Compound  Theory  Ideal work of separation (unrelaxed) [J m-2]
1L-GaTe on a Zn(10-10) electrode  ML-r2SCAN+rVV10  0.32
1L-GaS on a CoSi2(111) electrode  ML-r2SCAN+rVV10  0.30